HMoV2 (I-4m2); ML-r²SCAN; E-modulus 228 GPa
SrLaMg2Bi4 (I4mm); ML-r2SCAN+rVV10; E-modulus 65 GPa